Properties predicted by machine learning for materials that may not exist.

We ran ML-r2SCAN with hybrid band edges on amorphous B0.7In0.3O1.5 on Ge (remark: a learned potential made the glass; this method failed a lab check) and found that its CBO (insulator minus the semiconductor) is 1.72 eV. We ran ML-r2SCAN on the Cu_Mg + Mg_Cu antisite pair in MgCu3 (#59) (charge: 0) and found that its energy required to interchange two atoms on nearby lattice sites is 0.41 eV. When Si0.25Ge0.75/In0.3125Ga0.6875As0.5P0.5 on a (110) Si0.90625Sn0.09375 substrate is calculated with ML-HSE06 + SOC (remark: this method failed a lab check), the conduction band offset (second layer relative to the first layer) is 0.03 eV. We ran ML-HSE06 on Mg4P2O9 (#165) and found that its optical permittivity ε_opt is 2.80.